A fitted model's guesses for known or invented materials (not simulated directly).

ML-r2SCAN+rVV10 with HSE06 band edges run on WN (0001) [P-6m2] contact to TiPtGe (110) [F-43m] (remark: this method failed a lab check) finished: φ_Bn = 0.83 eV
ML-DFT (r2SCAN) run on TaScCaO5 in C2/c, No. 15 finished: static k value = 32.4
ML-DFT (r2SCAN) run on K4TiO5 in P21 finished: E_f = -2.03 eV atom⁻¹
ML-r2SCANh run on Eu4Ge5O18C in Ama2, No. 40 finished: E_f = -2.32 eV atom⁻¹
ML-r2SCAN+rVV10 with HSE06 band edges run on NbSe2 (0001) [P6_3/mmc] contact to SiO2 (001) [P4_12_12] (remark: this method failed a lab check) finished: φ_Bn = 3.42 eV
ML-r2SCAN+rVV10 run on Hg12Te8BrCl7 in P2_1/c, No. 14 finished: E_f = -0.49 eV atom⁻¹
ML-DFT (r2SCAN) run on Rh2MgBa in P4/mmm, No. 123 finished: elastic shear modulus = 25.9 GPa
ML-r2SCAN+rVV10 run on Pb4SeO3 in R-3m, No. 166, (01-18) facet finished: valence band maximum below the vacuum level = 4.27 eV
ML-DFT (r2SCAN) run on SnBe4N4 in P4/nbm, No. 125 finished: compression modulus = 189 GPa
ML-DFT (r2SCAN) run on Hf0.53La0.39Al0.08O1.765 glass (remark: a learned potential made the glass) finished: DC dielectric constant = 20.8
ML-r2SCAN+rVV10 with HSE06 band edges run on AlGaAs2 (112) [P-4m2] [zincblende (110)]/ZrO2 (11-1) [P2_1/c] finished: E_v(AlGaAs2) - E_v(ZrO2) = 3.34 eV
ML-DFT (r2SCAN) run on La25Al36Ga4Ru6 in C2/m finished: elastic shear modulus = 44.9 GPa
ML-r2SCAN+rVV10 run on KBa6CaBi3Te3 in R3 finished: compression modulus = 27.6 GPa
ML-r2SCAN with HSE06 band edges run on SnCu4P10 in R3m, No. 160, S_P, in the growth that favours it most (remark: further charges may be stable) finished: formation energy with the Fermi level at midgap = 0.62 eV
ML-hybrid DFT (HSE06) run on GaNa3K6Sb4 in P6_3/mmc, No. 194, Co_Sb (remark: further charges may be stable) finished: trap level E_t − E_v (0/-) = 1.03 eV
ML-DFT (r2SCAN) run on Ag7Cu10Mg4 in Fd-3m, No. 227 finished: plasma frequency = 5.90 eV
ML-hybrid DFT (HSE06) run on Rb2CaCl4 in Pnma finished: predicted energy gap = 6.46 eV
ML-DFT (r2SCAN) run on ZnTa3 in Pm-3n, No. 223, (321) facet finished: surface energy = 2.39 J m-2
ML-DFT (r2SCAN) run on AlZn2AgS4 in Pmn2_1, No. 31, (100) facet finished: surface energy = 0.45 J m-2
ML-DFT (r2SCAN) run on Nb3Fe/amorphous HfO2 gate stack (remark: a learned potential made the glass) finished: W_sep (unrelaxed) = 3.07 J m-2
ML-r2SCAN+rVV10 run on Nb (110)/1L-ZrNCl junction finished: W_ad (unrelaxed) = 0.78 J m-2
ML-r2SCAN+rVV10 run on HfSiS/1L-MoTe2 junction finished: W_ad (unrelaxed) = 0.32 J m-2
ML-hybrid DFT (HSE06) run on As4Ge28S27Si10Te31 glass (remark: a learned potential made the glass) finished: predicted band gap excluding tail states = 1.75 eV
ML-DFT (r2SCAN) run on EuOF in P2/m, No. 10 (remark: without LO-TO splitting) finished: highest-frequency Γ mode without LO–TO splitting = 506 cm⁻¹